Machine-learning estimates, not calculations

ML-predicted r²SCAN+rVV10 predicts that R-3m KSmS2(10-14) on I-42d CuInSe2(110) has a separation work of 0.54 J/m^2. ML-predicted r²SCAN+rVV10 predicts that Pb(110) on top of BeS(110) (remark: this method failed a lab check: work of separation) has a separation work of 0.41 J/m^2. ML-predicted r²SCAN+rVV10 gives PaN(111) on top of Nb3Ge(111) a separation work of 3.56 J/m^2. ML-predicted r²SCAN+rVV10 predicts that Nb3Sn(100) on top of Si(100) (remark: this method failed a lab check: work of separation) has a separation work of 3.51 J/m^2. ML-predicted r²SCAN+rVV10 gives Pd2Ge(10-10) on top of Li(100) a separation work of 2.3 J/m^2. ML-predicted r²SCAN+rVV10 predicts that Pm-3m TaIr3(110) on Im-3m Ta(110) has a separation work of 6.05 J/m^2. ML-predicted r²SCAN+rVV10 gives HfH2(101) on top of BaO(100) (remark: this method failed a lab check: work of separation) a separation work of 0.84 J/m^2. ML-predicted r²SCAN+rVV10 predicts that Nb3Sn(111) on top of TiGa3(101) has a separation work of 3.57 J/m^2. ML-predicted r²SCAN+rVV10 predicts that Cu(100) on top of hexagonal CuAlO2(10-10) (remark: this method failed a lab check: work of separation) has a separation work of 1.08 J/m^2. ML-predicted r²SCAN+rVV10 gives the Ca(111)/B-type pentoxide-structured Nb2O5(100) interface (remark: this method failed a lab check: a work of adhesion's change between two substrates) an ideal work of separation (W_sep) of 2.28 J/m^2. ML-predicted r²SCAN+rVV10 predicts that the Fe(110)/TaN-terminated ε-Fe2N-structured Ta2N(−12−11) interface (remark: this method has passed no lab check, and failed one on pairs that react) has an ideal work of separation (W_sep) of 4.18 J/m^2. ML-predicted r²SCAN+rVV10 gives Y3Ge5(010) on top of Ta3AlC2(0001) a separation work of 3.31 J/m^2.